## orthorhombic Li3MgPt2(110) surface (space group Fmmm, no. 69)
ML-RPBE results
adsorption energy of H by RPBE: -0.6 eV

## cubic perovskite NiO3Sr(100) surface
ML-RPBE results
adsorption energy of N by RPBE: 1.6 eV

## monoclinic As5La6(131) surface (space group C2/m, no. 12)
ML-r2SCAN meta-GGA results
adsorption energy of H2O by r2SCAN: -0.9 eV

## orthorhombic N2ZnZr3(010) surface (space group Amm2, no. 38)
ML-RPBE results
adsorption energy of H by RPBE: -0.8 eV

## Mn2FeGe (space group P4/mmm), (103) surface
ML-RPBE results
adsorption energy of O by RPBE: -0.8 eV

## hexagonal MoOs3(0001) surface (space group P6_3/mmc, no. 194)
ML-r2SCAN meta-GGA results
adsorption energy of NH3 by r2SCAN: -1.2 eV

## Ta19C20 (space group P4/m), (110) surface
an ML model of the study of adsorption in HSE06+D4 (starting from r2SCAN's structures) results
adsorption energy of CO by HSE06+D4: -1.2 eV

## Sc3MgZr4 (space group P-1), (001) surface
ML-r2SCAN meta-GGA results
adsorption energy of H by r2SCAN: -1.2 eV